Approximate values from a learned model

YPt2B2(010) surface (C2/c, no. 15) was studied in ML-PBEsol, where its workfunction equals 4.23 eV. Within ML-r2SCAN, the NbIr–F-terminated diamond(110) interface is found to have an interface energy per unit area of -2.43 J/m2. Within ML-HSE06, non-crystalline germanium-antimony-tellurium (19 at.% Ge, 22 at.% Sb and 59 at.% Te) (remark: a learned potential made the glass) is found to have an estimated E_gap (excl. tail states) of 1.20 eV. Within ML-r2SCAN, MgMo2O7(011) surface (P21, no. 4) is found to have an ionization potential (IP) of 8.55 eV.